{"compound": "Hf3Rh5–α-Ga2O3(0001) interface", "method": "ML-r2SCAN with HSE06 band edges", "remark": "this method failed a lab check", "n-type Schottky barrier height [eV]": 0.39}
{"compound": "HfN(100) [Fm-3m]/Ba3Sn2S7(100) [Cmcm] interface", "method": "ML-r2SCAN+rVV10 with HSE06 band edges", "remark": "this method failed a lab check", "n-type Schottky barrier height [eV]": -0.09}
{"compound": "RhSb–F-terminated diamond(111) interface", "method": "ML-r2SCAN with HSE06 band edges", "remark": "this method failed a lab check", "n-type Schottky barrier height [eV]": 1.13}
{"compound": "KNa3Li12Si4O16", "space_group": "I4/m", "method": "ML-r²SCAN", "bulk modulus K [GPa]": 76}
{"compound": "Cr2RhH", "space_group": "Immm", "method": "ML-GGA-PBEsol", "intrinsic resistivity at 300 K [μΩ cm]": 32.2}
{"compound": "trigonal Y3MgGa8Rh3", "space_group": "P3m1", "method": "ML-GGA-PBEsol", "bulk modulus K [GPa]": 103}
{"compound": "non-crystalline Al0.51Sr0.3Si0.14Ti0.05O1.45", "method": "ML-r²SCAN", "remark": "a learned potential made the glass", "predicted band gap including tail states [eV]": 3.75}
{"compound": "amorphous As30Sb10Al60", "method": "ML-r2SCAN+rVV10", "remark": "a learned potential made the glass", "mass density ρ_m [g/cm^3]": 4.12}
{"compound": "PtGe2–Si(111) interface, with In segregation", "method": "ML-r²SCAN", "interface energy per unit area [J m⁻²]": 0.47}
{"compound": "Te₂₀.₉Nb₈.₆Pb₃.₆O₆₆.₉ glass", "method": "ML-r²SCAN", "remark": "a learned potential made the glass", "ε(0)": 25.6}
{"compound": "crystalline ReN on amorphous ZrO2", "method": "ML-r²SCAN", "remark": "a learned potential made the glass", "work per unit area to separate the interface without relaxation [J m⁻²]": 2.29}
{"compound": "amorphous Ge14Te40As28Se18", "method": "ML-r2SCAN with HSE06's shift", "remark": "a learned potential made the glass; this method failed a lab check", "predicted optical band gap (Tauc) [eV]": 0.86}